According to ML-HSE06 + SOC, Si/GaAs on GaAs(110) (remark: this method failed a lab check) has a band offset VBM(Si) − VBM(GaAs) of -0.1 eV.
At the ML-r²SCAN level, the (10-10) surface of CoP8W in P-31c, #163 shows an electron work function of 5.0 eV.
At the ML-r²SCAN level, GaPd2 in I-4m2, #119 shows a predicted E_gap of 0.0 eV.
According to ML-r²SCAN+rVV10, OS3Si2 in R-3, #148 has an effective mass of holes of 3.1 m_0.
According to an ML model of the study of adsorption in HSE06 (starting from r²SCAN's structures), the (011) surface of Ca2PtSn in P2_1/m, #11 has an E_ads of CO (HSE06) of -1.5 eV.
At the ML-HSE level, Al4BeO7 in Pmn2_1, #31 shows a high-frequency dielectric constant ε∞ of 2.5.
At the ML-r²SCAN level, VNi2Ga in contact with Si(100) shows an energy per unit interface area of 0.2 J/m^2.
According to ML-r²SCAN, ZrTe3 in contact with GaN(000-1) has an energy per unit interface area of 1.1 J/m^2.